Estimates, from a fitted model

# ML-estimated Debye temperature [kelvin]; ML-estimated highest optical phonon frequency [cm-1]; ML-estimated enthalpy of formation from the elements [eV/atom]; ML-estimated tensile modulus [gigapascals]; ML-estimated room-temperature thermal conductivity [W/(m K)]
CuIr2Te3.61S0.39, 160, 283, -0.28, 69, 3.04
SrLiRe9As22, 330, 328, -0.23, 173, 3.91
Ni4Sb5.21Sn6.79 (Im-3, no. 204), 250, 205, -0.23, 107, 30.3
CeRh2Ge, 240, 236, -0.92, 115, 12.0
Ba3Co2Cl10, 210, 283, -2.17, 35.4, 1.09
Gd0.05Ho0.95, 190, 139, -0.08, 65, 8.1
Mo0.46Pd0.54 (Fm-3m, no. 225), 390, 236, -0.09, 272, 31.3
CaGe7P10, 360, 417, -0.22, 82, 3.34
La0.19Ce0.81Sn3, 210, 159, -0.60, 71, 18.2
IrGe3B3, 450, 708, -0.14, 250, 9.7
Be(GaS2)2, 380, 514, -1.03, 90, 5.8
Mn0.75Fe0.25Bi3Rh, 120, 203, -0.12, 39.6, 4.28
B12Li2O21Pb2, 500, 1493, -2.48, 101, 2.83
IrRh7, 470, 238, 0.00, 390, 137
YOBiS2, 240, 489, -1.84, 86, 1.95
Ba2MgS5, 250, 458, -1.69, 51, 1.14